## Fe₂GaSi (space group P4/mmm, tetragonal)
ML-r²SCAN results
free-carrier plasma frequency: 5.22 eV

## La₈ZnGa₂ (space group C2/m, monoclinic)
ML-r²SCAN results
free-carrier plasma frequency: 2.25 eV

## YSc₂Pd₄In (space group R3̄m, rhombohedral)
ML-r²SCAN results
free-carrier plasma frequency: 4.15 eV

## Zr₃TiPt₁₂ (space group P4/mmm, tetragonal)
ML-r²SCAN results
free-carrier plasma frequency: 2.11 eV

## Mg₂Al₃Ni₁₀Pd₁₅Pt₁₀ (space group C2/m, monoclinic)
ML-r²SCAN results
free-carrier plasma frequency: 3.73 eV

## Mn₅Ge₃ (space group I4mm, tetragonal)
ML-r²SCAN results
free-carrier plasma frequency: 2.43 eV

## MgPd₆Si₄ (space group P6̄m2, hexagonal)
ML-r²SCAN results
free-carrier plasma frequency: 3.77 eV

## Ba₃BiFe₂O₉ (space group P3̄m1, trigonal)
ML-r2SCAN+U results
free-carrier plasma frequency: 1.55 eV

## AlCu₂Ni₄Ir₃ (space group Amm2, orthorhombic)
ML-r²SCAN results
free-carrier plasma frequency: 3.47 eV

## Y6PtCo2Se3 (space group C2/m)
ML-r²SCAN results
free-carrier plasma frequency: 1.61 eV

## NbFe₂Co (space group P4/mmm, tetragonal)
ML-r²SCAN results
free-carrier plasma frequency: 4.70 eV

## BiMgIn₂ (space group Fm3̄m, cubic)
ML-r2SCAN+rVV10, from the Fermi surface results
⟨ω_p⟩: 7.70 eV

## Fe2AlGe (space group Fm-3m)
ML-r²SCAN results
free-carrier plasma frequency: 4.03 eV

## Mo₂Be₃Si (space group P4₃32, cubic)
ML-r²SCAN results
free-carrier plasma frequency: 3.58 eV

## Mg₄NAs₂Hg (space group P2/m, monoclinic)
ML-r2SCAN+rVV10 results
free-carrier plasma frequency: 3.26 eV

## La₃Pd₂Ag₇ (space group R3̄m, rhombohedral)
ML-r²SCAN results
free-carrier plasma frequency: 3.48 eV

## FePt₂In₇ (space group Cmme, orthorhombic)
ML-r²SCAN results
free-carrier plasma frequency: 3.49 eV

## VSn₃As₄ (space group P2/m, monoclinic)
ML-r²SCAN results
free-carrier plasma frequency: 4.05 eV

## SrLaCu₂Ni₅Sn₄Ir (space group Amm2, orthorhombic)
ML-r²SCAN results
free-carrier plasma frequency: 3.30 eV

## Ba₂AuAl₄Si₃ (space group P4/m, tetragonal)
ML-r²SCAN results
free-carrier plasma frequency: 3.39 eV

## MnRuP (space group P6̄2m, hexagonal)
ML-r²SCAN results
free-carrier plasma frequency: 2.43 eV

## Sr₂GeSi (space group Amm2, orthorhombic)
ML-r²SCAN results
free-carrier plasma frequency: 2.46 eV

## AgNi₃Zn₂ (space group P4/mmm, tetragonal)
ML-r²SCAN results
free-carrier plasma frequency: 5.58 eV

## Y₄AlGeBi₂ (space group Cmcm, orthorhombic)
ML-r2SCAN, from the Fermi surface results
⟨ω_p⟩: 2.07 eV